{"compound": "orthorhombic BeC8Li2Si4", "space_group": "Imm2, #44", "method": "ML-r2SCAN shifted to the HSE06 gap", "absorption threshold for vertical transitions at α = 10 μm⁻¹ [eV]": 3.63}
{"compound": "Zn3TmCoO6", "space_group": "R3m", "method": "ML-r2SCAN meta-GGA", "piezoelectric stress coefficient e33 maximized over crystal orientation [C/m²]": 0.27}
{"compound": "orthorhombic Al4CaOPd2", "space_group": "Amm2, #38", "method": "ML-r2SCAN meta-GGA", "volume per atom [Å^3/atom]": 16.3}
{"compound": "YFe3Co3Ge6", "space_group": "Cmc21", "method": "ML-r2SCAN meta-GGA", "vm [km s⁻¹]": 3.54}